Estimates from a network trained on simulations for known or invented materials

Within ML-DFT (r2SCAN), MgFeRu (#74) is found to have an electronic DOS g(E$_{F}$) of 0.64 per eV per atom. AlAu$_{2}$GeO$_{4}$ (#121) was studied in ML-DFT (r2SCAN), where its electronic DOS g(E$_{F}$) equals 0.136 per eV per atom. Within ML-DFT (r2SCAN), Ti$_{5}$Ni$_{6}$Pd$_{8}$Au$_{5}$ (#5) is found to have an electronic DOS g(E$_{F}$) of 0.471 per eV per atom. Within ML-DFT (r2SCAN), Sr$_{8}$Sc$_{4}$In$_{5}$Co$_{12}$ (#2) is found to have an electronic DOS g(E$_{F}$) of 0.497 per eV per atom. Within ML-DFT (r2SCAN), Y2Rh4SnAl3 (P-4m2) is found to have an electronic DOS g(E$_{F}$) of 0.506 per eV per atom. Within ML-DFT (r2SCAN), La3Si3NiPtRh3 (Pmm2) is found to have an electronic DOS g(E$_{F}$) of 0.511 per eV per atom. Within ML-r2SCAN+rVV10, CaLa$_{7}$Rh$_{7}$C$_{32}$ (#115) is found to have an electronic DOS g(E$_{F}$) of 0.184 per eV per atom. CoTiW2S6 (P-6m2) was studied in ML-r2SCAN+rVV10, where its electronic DOS g(E$_{F}$) equals 0.217 per eV per atom.